ML-r2SCAN predicts that amorphous Fe73Ti19P8 (remark: a learned potential made the glass; the modulus is about 15% above a fully relaxed glass's) has a Young's modulus of 136 GPa.

ML-r2SCAN+rVV10 gives HfZrOxNy glass (Hf:Zr = 81:19, O:N = 69:31) (remark: a learned potential made the glass) a Young's modulus of 160 GPa.